According to ML-DFT-r2SCAN, rhombohedral Li<sub>7</sub>N<sub>2</sub>I (R3m) has an electron mass (in the ab plane) of 0.4 m_e.

At the ML-r2SCAN shifted to the HSE06 gap level, monoclinic AgSc<sub>2</sub>NbO<sub>6</sub> (silver scandium niobium oxide) (P2<sub>1</sub>/c) shows an efficiency of an ideal solar cell 0.5 μm thick by direct absorption of 0 %.

According to ML-DFT-r2SCAN, tetragonal CaSrRh<sub>4</sub>Ge<sub>4</sub> (calcium strontium rhodium germanide) (P4/mmm) has a longitudinal sound speed of 4.9 km/s.

According to ML-DFT-r2SCAN, LaZr2Ir2 (I4/mmm) has an elastic constant (C44) of 24 GPa.

At the ML-DFT-r2SCAN level, orthorhombic intermetallic MgTiIrAl (C222<sub>1</sub>) (at 300 K) shows a lattice thermal conductivity in 100 nm grains of 5 W/(m K).

According to ML-DFT-r2SCAN, rhombohedral RuTi<sub>6</sub>Hf<sub>6</sub>La<sub>2</sub>N<sub>13</sub> (R3m) has a states at Fermi level of 0.33 per eV per atom.

According to ML-DFT-r2SCAN, orthorhombic intermetallic Sr<sub>5</sub>Au<sub>4</sub>In (Cmm2) has a Debye temperature of 156 K.

At the ML-r2SCAN+rVV10 level, Cu3MgTe4 (P3m1) shows a lead of parallel spins over the best other order of -1 meV per magnetic atom.

At the ML-HSE06 + spin-orbit coupling level, the In<sub>0.125</sub>Al<sub>0.125</sub>Ga<sub>0.75</sub>As/Ga<sub>0.375</sub>Al<sub>0.625</sub>As heterojunction, coherently strained to (001)-oriented AlAs shows an estimated first layer's gap of 1.3 eV.

According to ML-DFT-r2SCAN, hexagonal TaBiB<sub>4</sub> (tantalum bismuth boride) (P6/mmm) has an interband ε2 (2 eV) of 18.

According to ML-r2SCAN+rVV10, monoclinic N<sub>29</sub>Au<sub>4</sub> (Cm) has a density of 4.1 g/cm³.

At the ML-DFT-r2SCAN level, monoclinic intermetallic TmAgZn (C2/m) shows a resistivity times mean free path along worst axis of 20 ×10⁻¹⁶ Ω m².

At the ML-DFT-HSE06 level, triclinic Hf<sub>3</sub>Cu<sub>10</sub>Mo<sub>4</sub>O<sub>22</sub> (hafnium copper molybdenum oxide) (P1) shows an estimated least direct gap of 1.8 eV.

According to ML-DFT-r2SCAN, Li4AlOsN6 (C2) has a distance to the next conduction band of its spin of 0.3 eV.

At the ML-DFT-r2SCAN level, the (0 0 1) surface plane of triclinic YBi<sub>3</sub>WO<sub>10</sub> (yttrium bismuth tungsten oxide) (P1) shows an estimated gap at face of 1.5 eV.

At the ML-DFT-r2SCAN level, triclinic Na<sub>4</sub>ZrO<sub>4</sub> (sodium zirconium oxide) (P-1) shows a vibrational free energy (50 K) of 53 meV/atom.